Estimates from a network trained on simulations for materials that may not exist (not first-principles results):

According to ML-r2SCAN+rVV10, monoclinic Sr2AlTe4 (P21/m, No. 11) has a CIE L* of 54.5.